At the ML-DD-RSH-CAM level, the hydrogen interstitial in GaAsO4 (gallium arsenate) in P3121 (remark: further charges may be stable) shows a (+/0) level relative to the valence band maximum of 6.66 eV.